# Estimates from a network trained on simulations for real and hypothetical materials (not calculations)

- CoTa2F12 [Cc]: ML-hybrid DFT (HSE06) sub-gap reflectivity R 0.0399
- CaGeN$_{4}$SiSn [Pna2$_{1}$, orthorhombic]: ML-hybrid DFT (HSE06) sub-gap reflectivity R 0.162
- Ca$_{3}$MnNb$_{2}$O$_{9}$ [P2$_{1}$/c, monoclinic]: ML-hybrid DFT (HSE06) sub-gap reflectivity R 0.124
- ErK$_{3}$O$_{7}$Si$_{2}$ [P4$_{2}$/m, tetragonal]: ML-hybrid DFT (HSE06) sub-gap reflectivity R 0.0561
- Bi$_{3}$Cl$_{11}$La$_{3}$O$_{10}$TiY$_{3}$ [P2$_{1}$/c, monoclinic]: ML-hybrid DFT (HSE06) sub-gap reflectivity R 0.108
- LiVO$_{3}$ (lithium metavanadate) [C2/c, monoclinic]: ML-DFT (r2SCAN) sub-gap reflectivity R 0.093
- CsBO$_{2}$ (cesium metaborate) [R$\bar{3}$c, rhombohedral]: ML-hybrid DFT (HSE06) sub-gap reflectivity R 0.0475
- MnScWO6 [P-1]: ML-PBEsol+U sub-gap reflectivity R 0.191
- tetragonal SrLaGeO4 [I4mm]: ML-r2SCAN+U and HSE06 sub-gap reflectivity R 0.135
- As$_{2}$BaO$_{8}$Zr [C2/m, monoclinic]: ML-DFT (r2SCAN) sub-gap reflectivity R 0.075
- I$_{16}$K$_{2}$Mn$_{3}$Rb$_{2}$Sn$_{3}$ [Cm, monoclinic]: ML-hybrid DFT (HSE06) sub-gap reflectivity R 0.133
- KO$_{8}$S$_{2}$V [C2/m, monoclinic]: ML-hybrid DFT (HSE06) sub-gap reflectivity R 0.0543
- Ir$_{2}$O$_{9}$Se$_{3}$ [P2$_{1}$/c, monoclinic]: ML-hybrid DFT (HSE06) sub-gap reflectivity R 0.124
- Lu$_{2}$Se$_{4}$Zn [Cmmm, orthorhombic]: ML-hybrid DFT (HSE06) sub-gap reflectivity R 0.184
- Cl$_{2}$FeKO$_{6}$P$_{2}$ [Cmc2$_{1}$, orthorhombic]: ML-r2SCAN+U and HSE06 sub-gap reflectivity R 0.0595
- YVO2(MoO3)2 [Aem2]: ML-hybrid DFT (HSE06) sub-gap reflectivity R 0.188
- Sb2S3 [P21/c]: ML-hybrid DFT (HSE06) sub-gap reflectivity R 0.220
- Se$_{2}$Sr [R$\bar{3}$m, rhombohedral]: ML-r2SCAN+U and r2SCAN+U+rVV10 sub-gap reflectivity R 0.172
- Mn2HfSe4 [P4122]: ML-hybrid DFT (HSE06) sub-gap reflectivity R 0.216
- CuNdO$_{2}$ [P6$_{3}$/mmc, hexagonal]: ML-DFT (PBEsol) sub-gap reflectivity R 0.149
- F$_{8}$FeSb [P2$_{1}$/m, monoclinic]: ML-DFT (r2SCAN) sub-gap reflectivity R 0.0464
- Ag23InS8Br8 [C2]: ML-r2SCAN and r2SCAN+rVV10 sub-gap reflectivity R 0.203
- As$_{2}$KMnNaO$_{6}$ [P2$_{1}$, monoclinic]: ML-hybrid DFT (HSE06) sub-gap reflectivity R 0.0601
- Li$_{4}$MgO$_{6}$Se [C2, monoclinic]: ML-hybrid DFT (HSE06) sub-gap reflectivity R 0.074
- Cl$_{6}$CoRb$_{3}$ [P$\bar{1}$, triclinic]: ML-hybrid DFT (HSE06) sub-gap reflectivity R 0.0630
- GeO$_{5}$SiZn [Pcca, orthorhombic]: ML-DFT (r2SCAN) sub-gap reflectivity R 0.077
- Rb3OBr [Pm-3m]: ML-r2SCAN and r2SCAN+rVV10 sub-gap reflectivity R 0.071
- EuCrTeO6 [P312]: ML-hybrid DFT (HSE06) sub-gap reflectivity R 0.114
- LuInF6 [Pmn21]: ML-DFT (r2SCAN) sub-gap reflectivity R 0.0413
- Zn2Pt3O8 [C2/m]: ML-hybrid DFT (HSE06) sub-gap reflectivity R 0.162
- MoO$_{5}$Sr$_{2}$ [P3$_{1}$, trigonal]: ML-hybrid DFT (HSE06) sub-gap reflectivity R 0.082
- Ho$_{3}$O$_{6}$Y [Cmc2$_{1}$, orthorhombic]: ML-hybrid DFT (HSE06) sub-gap reflectivity R 0.103